Learned estimates of DFT results for known or invented materials (not simulated directly).

| Formula | Symmetry | Functional | Electron density of states mass [m_e] |
|---|---|---|---|
| CaLa<sub>2</sub>Si<sub>3</sub>O<sub>10</sub> | P2<sub>1</sub>/m, no. 11 | ML-r²SCAN | 4.3 |
| Np<sub>14</sub>SiSe<sub>14</sub>S<sub>7</sub>O<sub>2</sub> | Fdd2, no. 43 | ML-r²SCAN | 3.2 |
| CaSO4 | F-43m | ML-r²SCAN | 0.64 |
| Na3HgS3 | C2/m | ML-r²SCAN+rVV10 | 1.80 |
| Sr2PbAlF9 | P-1 | ML-r²SCAN+rVV10 | 3.0 |
| MgZnCd2Cl2F6 | I-42m | ML-r²SCAN+rVV10 | 0.45 |
| Fr5KH6 | C2/m | ML-r²SCAN+rVV10 | 0.71 |
| MgMn<sub>11</sub>O<sub>16</sub> | C222, no. 21 | ML-r²SCAN+U | 2.36 |
| Ca<sub>2</sub>NbN<sub>3</sub> | Cmcm, no. 63 | ML-r²SCAN | 0.68 |
| SrCa<sub>2</sub>WO<sub>6</sub> | R3, no. 146 | ML-r²SCAN | 8.5 |
| Si4HF3N2O | P21/c | ML-r²SCAN+rVV10 | 2.18 |
| KAlPt<sub>2</sub>O<sub>6</sub> | C2/c, no. 15 | ML-r²SCAN | 7.7 |